Approximate values: calculated results with some random noise added.

The approximate DFT (r2SCAN) number for the site energy inside Si0.5Ge0.5 with respect to that inside Ge of substitutional Zn on Ge or Si sites at the Si0.5Ge0.5/Ge(001) interface (areal density 1.55 × 10¹⁴ cm⁻²) (remark: the alloy is an ordered stand-in) is 0.33 eV.
Evaluating the metastable E_CBM - E(0/-1) for B on Si's site next to interstitial Cu in alpha-quartz SiO2 (P3221) with approximate hybrid DFT (HSE06) gives -0.08 eV.
We consider Fe in place of Al or Ga at the interface of Al0.5Ga0.5As on GaAs(001) (1.56×10¹⁴ per cm²), for which the approximate hybrid DFT (HSE06) shift of the VBO and CBO (Al0.5Ga0.5As − GaAs) is about 0.01 eV.
For the migration barrier in all three dimensions of diffusion of Ti-site Nb via Ti vacancies in rock-salt TiN, approximate DFT (r2SCAN) yields about 4.41 eV.
For the ΔE_v (ZnPS3 relative to SnS) of a vertical SnS/ZnPS3 heterostructure of monolayers (remark: this method failed a lab check: barrier for holes), approximate r²SCAN+rVV10 with HSE06 band edges yields -1.7 eV.
The short answer is that the approximate HSE06 with spin–orbit coupling ΔE_c (Zn0.875Cd0.125Se relative to ZnSe0.8125Te0.1875) for the junction between ZnSe1−xTex (x = 0.1875) and ZnxCd1−xSe (x = 0.875) on MgS(110) is about 0.02 eV.
Checked the approximate r²SCAN+rVV10 with HSE06 band edges ΔE_v (Bi2In4S9 relative to HgCdTe2) for tetragonal HgCdTe2(100) [zincblende (110)] covered by monoclinic Bi2In4S9(001) and got -1.02 eV.
In approximate HSE06 with spin–orbit coupling, the ΔE_v (GaAs0.875P0.125 relative to AlAs0.25P0.75) associated with the junction between GaAs1−xPx (x = 0.125) and AlAs1−xPx (x = 0.75) on GaAs(001) is about 0.72 eV.
The entry for In diffusing interstitially in corundum Al2O3 (3+ charge state) records the approximate hybrid DFT (HSE06) migration barrier in all three dimensions as 3.27 eV.
Modelling Pt migration by the vacancy mechanism in Ru (P63/mmc, hcp, on Ru's site, paired with a vacancy of Ru) with approximate DFT (r2SCAN), one finds that the solute–vacancy binding energy E_b (E_b > 0 for attraction) is 0.3 eV.
The dopant energy in bulk In0.5Al0.5P relative to bulk In0.5Ga0.5P for Sc in place of Al, Ga or In at the interface of In0.5Al0.5P on In0.5Ga0.5P(001) (1.55×10¹⁴ per cm²), according to approximate hybrid DFT (HSE06), is 0.1 eV.
Evaluating the ΔE_v (PtSeS relative to MoSSe) for a vertical MoSSe/PtSeS heterostructure of monolayers (remark: this method failed a lab check: barrier for holes) with approximate r²SCAN+rVV10 with HSE06 band edges gives about -0.50 eV.
If approximate HSE06 with spin–orbit coupling is used for the junction between AlxGa1−xN (x = 0.4375) and In0.1875Al0.375Ga0.4375N on GaN(0001), the resulting ΔE_c (In0.1875Al0.375Ga0.4375N relative to Al0.4375Ga0.5625N) is about -0.68 eV.
With approximate PBE0, the binding energy E_b ((V_O-V_O)^{×} formed from V_O^{×} + V_O^{×}, positive if bound) for an oxygen divacancy (V_O–V_O) in monoclinic HfO2 (P21/c) is 0.11 eV.
At the approximate hybrid DFT (HSE06) level, the metastable E(-1/-2) - E_VBM for N on O's site next to N on O's site in HfSiO4 (I41/amd) is about 2.6 eV.
Approximate DFT (r2SCAN) puts the segregation energy per defect for a (20-21) grain boundary in Ru with S in hole 1 and O for its roomy atom at -1.53 eV.
In this work, the ΔE_c (FeS2 relative to AlInP2) for tetragonal AlInP2(001) [zincblende (100)] covered by cubic FeS2(100) at the approximate r²SCAN+rVV10 with HSE06 band edges level is -0.87 eV.
Approximate r²SCAN+rVV10 with HSE06 band edges | a vertical PtSTe/PdS2 heterostructure of monolayers (remark: this method failed a lab check: barrier for holes) | ΔE_v (PdS2 relative to PtSTe) | -1.31 eV
